Properties predicted by machine learning.

Task: estimate the ML-HSE06 result for a Cu_Ga center in CuGaGeS₄ (I4̄, No. 82) (remark: further charges may be stable).
Answer: (0/-) CTL above the VBM 0.62 eV

Task: estimate the ML-r2SCAN+rVV10 with HSE06 band edges result for a Mg_Al center in Ag₂InAlTe₄ (I4̄, No. 82) (remark: further charges may be stable).
Answer: (0/-) CTL above the VBM 0.04 eV

Q: What does ML-DD-RSH-CAM give for a Li_Zn center in ZnGeN₂ (Pna2₁, No. 33) (remark: further charges may be stable)?
A: The (0/-) CTL above the VBM is 0.83 eV.

Q: What does ML-DD-RSH-CAM give for O on F's site in BaF2 (Pnma) (remark: further charges may be stable)?
A: The (0/-) CTL above the VBM is 6.69 eV.

Task: estimate the ML-HSE06 result for a Mg_In center in Cu₂InAlTe₄ (I4̄2m, No. 121) (remark: further charges may be stable).
Answer: (0/-) CTL above the VBM 0.04 eV

Q: What does ML-HSE06 give for Zn on P's site in LiZnInAsP (Pmm2) (remark: further charges may be stable)?
A: The (0/-) CTL above the VBM is 0.57 eV.

Q: What does ML-r2SCAN with HSE06 band edges give for a P_Se center in MgBeSe₂ (I4̄2d, No. 122) (remark: further charges may be stable)?
A: The (0/-) CTL above the VBM is 1.42 eV.

Task: estimate the ML-HSE06 result for a Mg_Ga center in GaAlO₃ (R32, No. 155) (remark: further charges may be stable).
Answer: (0/-) CTL above the VBM 0.69 eV

Task: estimate the ML-HSE06 result for a Zn_Sc center in Sc₂(CN₂)₃ (R3̄c, No. 167) (remark: further charges may be stable).
Answer: (0/-) CTL above the VBM 0.64 eV

Task: estimate the ML-HSE06 result for a W_Ta center in Sr₅Ta₄O₁₅ (P3̄m1, No. 164) (remark: further charges may be stable).
Answer: (0/-) CTL above the VBM 4.27 eV

Task: estimate the ML-HSE06 result for a P_O center in ScBO₂Se (Cmc2₁, No. 36) (remark: further charges may be stable).
Answer: (0/-) CTL above the VBM 1.08 eV

Q: What does ML-r2SCAN with HSE06 band edges give for a Te_S center in AgPS (Pnma, No. 62) (remark: further charges may be stable)?
A: The (0/-) CTL above the VBM is 0.88 eV.

Q: What does ML-r2SCAN with HSE06 band edges give for a Hᵢ center in BiMgVO₅ (P2₁/c, No. 14) (remark: further charges may be stable)?
A: The (0/-) CTL above the VBM is 4.11 eV.

Q: What does ML-HSE06 give for a N_Se center in Mn₃VSe₄ (Cmm2, No. 35) (remark: further charges may be stable)?
A: The (0/-) CTL above the VBM is 0.32 eV.

Q: What does ML-HSE06 give for an Y_Pd center in HoHgP₅Pd₂ (C2/c, No. 15) (remark: further charges may be stable; 4f levels left out)?
A: The (0/-) CTL above the VBM is 0.72 eV.

Q: What does ML-r2SCAN+rVV10 with HSE06 band edges give for a Co_Al center in ZnAlSbTe (R3m, No. 160) (remark: further charges may be stable)?
A: The (0/-) CTL above the VBM is 0.38 eV.

Q: What does ML-DD-RSH-CAM give for a Sr_Ag center in CuAgCl₄ (P4₂/n, No. 86) (remark: further charges may be stable)?
A: The (0/-) CTL above the VBM is 2.06 eV.

Q: What does ML-HSE06 give for N on Te's site in TeSe2 (R-3m) (remark: further charges may be stable)?
A: The (0/-) CTL above the VBM is 0.03 eV.

Q: What does ML-HSE06 give for a S_Al center in CdAlSbS (Pca2₁, No. 29) (remark: further charges may be stable)?
A: The (0/-) CTL above the VBM is 0.86 eV.

Task: estimate the ML-r2SCAN+rVV10 with HSE06 band edges result for a Cl_S center in GeS₂ (P4₂/nmc, No. 137) (remark: further charges may be stable).
Answer: (0/-) CTL above the VBM 1.55 eV

Task: estimate the ML-r2SCAN+rVV10 with HSE06 band edges result for Nb on Th's site in ThNI (P4/nmm) (remark: further charges may be stable).
Answer: (0/-) CTL above the VBM 3.33 eV

Q: What does ML-r2SCAN+rVV10 with HSE06 band edges give for a N_Se center in GeSeS (P2₁/c, No. 14) (remark: further charges may be stable)?
A: The (0/-) CTL above the VBM is 1.00 eV.

Q: What does ML-HSE06 give for Ni on Mg's site in Mg2HgTe3 (Cc) (remark: further charges may be stable)?
A: The (0/-) CTL above the VBM is 1.35 eV.

Task: estimate the ML-r2SCAN with HSE06 band edges result for interstitial Cu in BeTe (P63mc) (remark: further charges may be stable).
Answer: (0/-) CTL above the VBM 2.21 eV

Q: What does ML-r2SCAN+rVV10 with HSE06 band edges give for Ag on Ac's site in AcIn2GaS6 (P21/c) (remark: further charges may be stable)?
A: The (0/-) CTL above the VBM is 0.78 eV.

Task: estimate the ML-HSE06 result for a V_Ag center in Be₂AgBTe₂Se₂ (C2/c, No. 15) (remark: further charges may be stable).
Answer: (0/-) CTL above the VBM 0.08 eV

Q: What does ML-r2SCAN+rVV10 with HSE06 band edges give for a N_O center in BiCuO₂ (P2₁/m, No. 11) (remark: further charges may be stable)?
A: The (0/-) CTL above the VBM is 0.43 eV.

Q: What does ML-HSE06 give for a N_O center in alpha-Li₅AlO₄ (remark: further charges may be stable)?
A: The (0/-) CTL above the VBM is 3.27 eV.

Task: estimate the ML-r2SCAN with HSE06 band edges result for K on Ba's site in Ba3SrZn2W2O12 (R3m) (remark: further charges may be stable).
Answer: (0/-) CTL above the VBM 0.77 eV

Q: What does ML-HSE06 give for a Te_K center in KLuTe₂ (P2/c, No. 13) (remark: further charges may be stable)?
A: The (0/-) CTL above the VBM is 0.99 eV.

Q: What does ML-r2SCAN with HSE06 band edges give for a Fe_Nb center in Cu₃NbS₄ (P4̄3m, No. 215) (remark: further charges may be stable)?
A: The (0/-) CTL above the VBM is 1.40 eV.

Q: What does ML-HSE06 give for a Pd_S center in BaCu₂GeS₄ (P3₁21, No. 152) (remark: further charges may be stable)?
A: The (0/-) CTL above the VBM is 1.35 eV.